Estimates, from a fitted model

# ML-estimated electron affinity [electron volts]; ML-estimated band gap energy [eV]
SrAg₂GeSe₄: 4.32 1.38
PbCu2GeSe4: 4.15 1.25
CaH6CNO3: 1.21 5.30